# Estimates from a network trained on simulations for materials that may not exist

nickel(111) contact to 1L platinum disulfide | ML-r2SCAN+rVV10 with HSE06 band edges (remark: this method failed a lab check) | electron barrier 1.2 eV
thallium(0001) contact to 1L bismuth oxychloride | ML-r2SCAN+rVV10 with HSE06 band edges (remark: this method failed a lab check) | electron barrier -0.4 eV
monolayer WSSe (Se side down) on Rh(111) | ML-r2SCAN+rVV10 with HSE06 band edges (remark: this method failed a lab check) | electron barrier 1.1 eV
AuIn₂(111) contact to 1L bismuth oxyiodide | ML-r2SCAN+rVV10 with HSE06 band edges (remark: this method failed a lab check) | electron barrier -0.4 eV